Values estimated by a neural network for materials that may not exist (not simulated directly):

compound  space group  theory  rigidity modulus [GPa]
V₄P₅S₂₂  R3̄, No. 148  ML-r2SCAN+rVV10  13
NaCl-type ThS  -  ML-r2SCAN meta-GGA  42
Ti2GaCuNi2Pd2  I4/mmm  ML-r2SCAN meta-GGA  49
Ir₂AlSi (iridium aluminum silicide)  P4mm, No. 99  ML-r2SCAN meta-GGA  110
In₂FePO₆  P1, No. 1  ML-r2SCAN+U  45
LiBiS₂ (lithium bismuth sulfide)  R3̄m, No. 166  ML-r2SCAN meta-GGA  26
SnBiSb₂ (tin bismuth antimonide)  R3̄m, No. 166  ML-r2SCAN+rVV10  27
Ca₂AuIn₂ intermetallic  C2/m, No. 12  ML-r2SCAN meta-GGA  20
Ba₃Ge₂S₂  P2/c, No. 13  ML-r2SCAN+rVV10  19
V₃IrN (vanadium iridium nitride)  Pm3̄m, No. 221  ML-DFT (PBEsol)  143
Zr6Al3In6Cu8Os4  C2/m  ML-r2SCAN meta-GGA  69
HfNiPtCu intermetallic  Pmmm, No. 47  ML-r2SCAN meta-GGA  75
Na₂BO₂(OH)  Pnma, No. 62  ML-r2SCAN meta-GGA  22
W₄Mg intermetallic  P4₁32, No. 213  ML-r2SCAN meta-GGA  106
ErSbTe  Pnma  ML-r2SCAN meta-GGA  40
HfMg₂ZrAl₄Pd₂  R3m, No. 160  ML-r2SCAN meta-GGA  66
LuCoB4  P4/mmm  ML-r2SCAN meta-GGA  165
CaB₂P₄S₉  P6₃/m, No. 176  ML-r2SCAN meta-GGA  7
Be₃N₂ (beryllium nitride)  R3̄m, No. 166  ML-r2SCAN meta-GGA  138
Ca₃MnO₄ (calcium manganese oxide)  Cmmm, No. 65  ML-r2SCAN+U  76
MnCoRuSn intermetallic  F4̄3m, No. 216  ML-r2SCAN meta-GGA  84
Zn₄Ag₄In intermetallic  P3̄m1, No. 164  ML-r2SCAN meta-GGA  20
Mg₃Ir₄Ge₄ (magnesium iridium germanide)  Immm, No. 71  ML-r2SCAN meta-GGA  53
CsDy₂SbTe₂  P3̄m1, No. 164  ML-r2SCAN+rVV10  25
In₁₅Ga₄Mo₄N₂₂ (indium gallium molybdenum nitride)  P4̄3m, No. 215  ML-r2SCAN+rVV10  58
Hf₃RuCu₂ intermetallic  P4/mmm, No. 123  ML-r2SCAN meta-GGA  64
Sc3Rh2Pt  P4/mmm  ML-r2SCAN meta-GGA  47
HfCo₄Cu intermetallic  F4̄3m, No. 216  ML-r2SCAN meta-GGA  52
CsScCrSeO₈  C2/m, No. 12  ML-r2SCAN+U  21
Cl₄ZrW₅  P4/mmm, No. 123  ML-r2SCAN meta-GGA  29
SrY₃ZnAu₃GaSi₃  P6₃/mmc, No. 194  ML-r2SCAN meta-GGA  44
Y₅Pd₂Ge₃Sb₅O₃₀  P312, No. 149  ML-r2SCAN+rVV10  75